Estimates for ideal, clean interfaces

fcc Ac(100)/tetragonal WO₃(001) stack; ML-predicted r2SCAN+rVV10 (remark: this method failed a lab check: work of separation); work of separation W_sep 3.2 J m⁻²
cubic Mo₃Si(110)/anti-Ruddlesden–Popper Ca₄Bi₂O(001) stack; ML-predicted r2SCAN+rVV10 (remark: this method failed a lab check: work of separation); work of separation W_sep 1.6 J m⁻²
Re(0001) on ZnF2(110) (rutile structure); ML-predicted r2SCAN+rVV10 (remark: this method failed a lab check: a work of adhesion's change between two substrates); work of separation W_sep 0.8 J m⁻²
R-3c InF3(0001) on P-3c1 Mg4Nb2O9(0001); ML-predicted r2SCAN+rVV10; work of separation W_sep 1.8 J m⁻²
rock-salt LiI(111)/hexagonal LaSeF(0001) stack; ML-predicted r2SCAN+rVV10; work of separation W_sep 1.1 J m⁻²
cubic Mo₃Ge(100)/tetragonal Mo₅Ge₃(100) stack; ML-predicted r2SCAN+rVV10; work of separation W_sep 3.5 J m⁻²
cubic MgAg(111)/tetragonal BaSrTi₂O₆(110) [perovskite (100)] stack; ML-predicted r2SCAN+rVV10 (remark: this method failed a lab check: work of separation); work of separation W_sep 1.8 J m⁻²
tetragonal Rb₂HgO₂(001)/tetragonal CaHI(001) stack; ML-predicted r2SCAN+rVV10; work of separation W_sep 0.2 J m⁻²
Cu(001) on Ta3N5(011) (pseudobrookite structure); ML-predicted r2SCAN+rVV10 (remark: this method failed its lab check); work of separation W_sep 1.5 J m⁻²
cubic Co₂MnSi(111)/monoclinic PbTi₃O₇(001) stack; ML-predicted r2SCAN+rVV10 (remark: this method failed a lab check: work of separation); work of separation W_sep 2.3 J m⁻²
I-42m Cu2CdSiTe4(103) on P-3m1 Tm2O2S(0001); ML-predicted r2SCAN+rVV10; work of separation W_sep 0.5 J m⁻²
fcc Pt(111)/rhombohedral AgScO₂(0001) stack; ML-predicted r2SCAN+rVV10 (remark: this method failed a lab check: work of separation); work of separation W_sep 1.9 J m⁻²